Machine-learning estimates for possibly hypothetical materials.

[ML-r²SCAN] N24Al76 glass (ρ = 2.738 g/cm³) (remark: a learned potential made the glass): static dielectric constant = 15.6
[ML-HSE06] vanadocene (C10H10V): predicted band gap = 3.52 eV
[ML-HSE06] Br6 Cs1 Cu3 Hg1 in P4/mbm, (2 0 1) surface plane, from the bulk band edges: ionization energy = 5.88 eV
[ML-r²SCAN] Ca1 Co4 Ga1 Sr17 Ti3 in Pmm2: plasma frequency = 1.23 eV
[ML-r²SCAN] PtSnZn6 in P4/mmm: bulk modulus = 102 GPa
[ML-HSE06+SOC] interface of Si1−xGex (x = 0.1875) with Si1−xGex (x = 0.40625) on a (110) GaAs substrate (remark: this method failed a lab check): hole barrier from the first layer into the second = -0.11 eV
[ML-r2SCAN+rVV10] Ba1 Te2 Tl2 in P-3m1, single Ba ↔ Tl site swap, charge: 0: energy to exchange two nearby atoms = 0.60 eV
[ML-HSE06+SOC] CdS0.5Se0.5/Al0.25Ga0.75As0.375P0.625 on GaSb(110) (remark: this method failed a lab check): electron barrier from the first layer into the second = 0.11 eV
[ML-r2SCAN+rVV10] tetragonal TaP (101) on top of orthorhombic YCuS2 (100) (remark: this method failed a lab check): work of separation = 1.32 J/m²
[ML-r²SCAN] Cu4 Hf1 O4 in P4/mmm: formation energy = -1.40 eV per atom
[ML-r²SCAN] ordered ZrSn0.5Si1.5 in Cmcm, single Sn ↔ Si site swap, charge: 0: energy to exchange two nearby atoms = 0.40 eV
[ML-r2SCAN+rVV10] Ga in R-3m, isolated Ag solute atom: heat of solution from its element = 0.53 eV
[ML-r2SCAN+U] Ni1 Pb1 S6 Tl2 in Pmc2_1: predicted band gap = 0.23 eV
[ML-r²SCAN] Ag1 F3 H2 in C2/c: predicted band gap = 2.77 eV
[ML-r²SCAN] La10Al2RhO17 in P6/mmm: plasma frequency = 0.95 eV
[ML-r²SCAN] Ni, isolated Zn solute atom: heat of solution from its element = -0.38 eV
[ML-r²SCAN] La1 O7 Y3 in P-1: electronic permittivity = 4.00
[ML-r2SCAN+rVV10 with HSE06 band edges] L12-ordered CuAu3 (110) on top of cubic RbF (100) (remark: this method failed a lab check): electron barrier = 2.77 eV
[ML-r²SCAN] Cu4 Ga1 Hf1 in F-43m: bulk modulus = 154 GPa
[ML-PBEsol+U] Ba1 Nb3 O8 in Cm (remark: without LO-TO splitting): highest zone-center phonon = 862 cm⁻¹
[ML-r²SCAN] a-SiO2/(Ca,Ta)Ox/a-HfO2 (Ca:Ta = 50:50 in the interlayer) (remark: a learned potential made the glass; this method failed a lab check; the HfO2 is largely crystalline): threshold shift = -0.472 V
[ML-r2SCAN+rVV10] 47.7TiO2–16.3Al2O3–19.8HfO2–16.3SiO2 glass (mol%) (remark: a learned potential made the glass): density = 4.56 g/cm³
[ML-r²SCAN] La1 Rh1 in Pnma, (2 1 0) surface plane: surface energy = 0.94 J/m²
[ML-HSE06] Ca1 Ir1 O6 Ti1 in P-31c, (10-12) surface plane, from the bulk band edges: ionization energy = 7.50 eV
[ML-r²SCAN] C3 N6 Nd2 in Pca2_1: electronic permittivity = 4.22
[ML-DD-RSH-CAM with spin-orbit coupling] Ca1 O8 Pb2 Ra3 in P1: predicted band gap = 3.52 eV
[ML-r²SCAN] glassy Hf51Fe22Ga10P17 (remark: a learned potential made the glass; the modulus is about 15% above a fully relaxed glass's): Young's modulus = 123 GPa
[ML-PBEsol+SOC] C1 Sc2 in P-3m1: phonon-limited resistivity at 300 K = 33.7 μΩ cm
[ML-r²SCAN] Mn1 Mo1 Sc2 in P4mm: bulk modulus = 77 GPa
[ML-r2SCAN+rVV10] tetragonal Zr5Te4 (100) on top of TiO2 (101) (I4_1/amd) (remark: this method failed a lab check): work of separation = 0.84 J/m²
[ML-r2SCAN+rVV10 with HSE06 band edges] hexagonal Cr2AlC (0001) on top of orthorhombic Cd2GeAs4 (001), lattice match 3 (remark: this method failed a lab check): electron barrier = 0.68 eV
[ML-r2SCAN+rVV10] B3 Ba3 Ga5 Sb10 in C2, (1 1 1) surface plane: surface energy = 0.62 J/m²